Estimates, from a fitted model

# ML-estimated characteristic Debye temperature [kelvin]; ML-estimated thermal conductivity [W/(m K)]
SrCu₂SnS₂O₂ = 293 1.31
Ta5Sn2I = 204 6.2
YbCo₆Ge₆ = 431 16.3
HfV₂In₄ = 300 3.26
Ta₀.₈₇W₀.₁₃Se₂ = 201 3.39
HfTiGePtS = 292 3.79
NdSn2Pd2 = 224 19.3
Mg0.97Mn0.03Pd1.25Sb = 261 20.6
FeNi₂Sn₂ = 305 20.0
Al₁.₉Fe₀.₁O₃ = 905 13.8
LuY₃ = 212 11.6
BaCu₂P₂ = 307 14.7
Tl₆Zn₄Pd₇ = 188 30.7
TbAgPd₄ = 272 38.8
YZr₅CoSiSb₄ = 335 7.2
SnMn₂P₂ = 369 4.59
ordered Zr₀.₂₅Ti₀.₇₅C = 840 34.3
YCuSi3 = 455 24.8
La3Co1.88Fe0.12Sn7 = 238 10.3
Mo₄Ga₂₀.₅₁S₀.₄₉ = 265 5.6
AlMg (Pm3̄m, cubic) = 411 144
Ba₂FeSbO₆ = 453 4.79
CrNb₂Ga₂ = 402 4.10
BaVCrSb₂ = 208 1.74
SmNi₂Sb₂ = 266 17.6
YV₃S₆ = 387 2.21
P₃Ir₇ = 314 67
Re₂Ge₅Rh₃ = 294 6.1
Rb₂MgZrZn₂F₁₂ = 355 1.51
CaAsRh = 295 11.7
TiV2Ga4 = 467 6.0
Gd₂Ge₀.₉₈Si₀.₀₂Pt₂ = 213 10.5